Provenance: each value below was estimated by a machine-learned model emulating the named method, and none was calculated or measured. Some random noise has been added.

In this work, the pair dissociation energy (energy needed to split the neutral pair into isolated neutral defects) for a pair of adjacent defects in BN (F-43m) comprising Ba occupying one B site and Cr at an interstitial site at the estimated HSE06 level is 5.3 eV.
In the case of Ga on a host lattice site located at the Si(001)/Hf4CuSi4 boundary (remark: an idealized interface), the interface segregation energy (referenced to the dopant inside the semiconductor, negative if the best interface site attracts it) from estimated r2SCAN is about -0.8 eV.
Estimated HSE06 | a single Sb atom replacing In immediately neighbouring one Cr atom in an interstitial position in In0.5Ga0.5As, with In and Ga in alternate (001) planes (the real alloy is mostly random) | pair binding energy (neutral charge states, negative if unbound) | 0.6 eV
Entry for the S_i defect at the interface of Si(111) with an overlayer of ErBi (remark: an idealized interface): estimated r2SCAN segregation energy (energy change on moving the dopant from inside the semiconductor to its most stable interface site) = -3.7 eV.
Here the binding energy (separated minus paired, all defects neutral) for the Cl interstitial adjacent to Br on a host lattice site in silicon is given by estimated HSE06 as about 2.6 eV.
With exchange and correlation described by estimated r2SCAN, the segregation energy (energy change on moving the dopant from inside the semiconductor to its most stable interface site) for an interstitial Fe atom at the interface that Si(110) forms with Sr5Ge3 (remark: an idealized interface) is about -1.6 eV.
With exchange and correlation described by estimated HSE06, the vacancy-dopant cluster binding energy (amount by which the neutral cluster lies below all its isolated neutral parts) for a vacancy whose nearest neighbours include three Sb in Si is 4.7 eV.
Using estimated HSE06, we find that the defect binding energy (pair and separate parts all uncharged, positive means bound) for a complex of an interstitial Ta atom and an extra Co atom between lattice sites at nearest-neighbour separation in WSe2 (P63/mmc) is about 1.3 eV.
Note on the O_i defect at an interface site in the PtGe2/Si(110) stack (remark: an idealized interface): solute segregation energy (energy with the dopant at its preferred interface site less that with it in the semiconductor) with estimated r2SCAN is -0.6 eV.
The estimated HSE06 prediction for the pair binding energy (energy of the isolated neutral defects minus that of the neutral pair) of the Bi-on-Zn substitution with the H_O substitutional defect as its nearest neighbour in InGaZnO4 is about 1.62 eV.
Within the estimated HSE06 approximation, the total binding energy (fully separated minus clustered, neutral charge states throughout) for the dopant-decorated vacancy SnTe3V in silicon takes the value 8.7 eV.
With exchange and correlation described by estimated r2SCAN, the segregation energy (dopant energy at the best interface site minus that inside the semiconductor) for the Be_Si substitutional defect in the interfacial region of Pt/SiGe(110) (remark: an idealized interface) is -0.75 eV.
Evaluating the binding energy (separated minus paired, all defects neutral) for substitutional Bi on the O site and W at a site normally held by La side by side in rhombohedral LaAlO3 with estimated HSE06 gives about 3.86 eV.
The value we adopt for the estimated HSE06 neutral binding energy (referenced to the two isolated neutral defects, positive if pairing is favoured) of the nearest-neighbour pair of a single Cr atom replacing W and a single W vacancy in bulk 2H-WS2 is 0.1 eV.
We consider one Y atom in place of a host Ge atom with substitutional Cu on the Ge site as its nearest neighbour in SiGe, ordered as zinc blende (the real alloy is random), for which the estimated HSE06 neutral-state binding energy is about 1.6 eV.
